Surrogate-model predictions

tetragonal BaTe₂(100) on a tetragonal MgTa₂O₆(100) substrate / ML-r2SCAN+rVV10 / work of separation: 0.5 J/m²